Estimates for ideal, clean interfaces

When P4/mmm FePd(101) on Fm-3m CaO(100) is calculated with ML-estimated r²SCAN+rVV10 (remark: this method failed a lab check: work of separation), the work of separation is 0.9 J/m². When YGe3 (001) on niobium diselenide (0001) is calculated with ML-estimated r²SCAN+rVV10, the work of separation is 0.8 J/m². When TmAu (110) on Ag2BaSnSe4 (001) is calculated with ML-estimated r²SCAN+rVV10 (remark: this method failed a lab check: work of separation), the work of separation is 1.7 J/m². When copper indium sulfide (101) on zinc tin phosphide (101) is calculated with ML-estimated r²SCAN+rVV10, the work of separation is 1.2 J/m². We ran ML-estimated r²SCAN+rVV10 on I41/amd Mo2N(001) on P42/mnm MgSb2O6(100) (remark: this method failed a lab check: work of separation) and found that its work of separation is 2.7 J/m². We ran ML-estimated r²SCAN+rVV10 on cobalt distannide (110) on magnesium germanide (110) (remark: this method failed a lab check: work of separation) and found that its work of separation is 1.5 J/m². When Pt2Ge3 (100) on Ti2InN (10-10) is calculated with ML-estimated r²SCAN+rVV10, the work of separation is 2.2 J/m². When titanium (0001) bonded to orthorhombic perovskite-type lanthanum indate (100) is calculated with ML-estimated r²SCAN+rVV10 (remark: this method failed a lab check: a work of adhesion's change between two substrates), the work of separation is 4 J/m².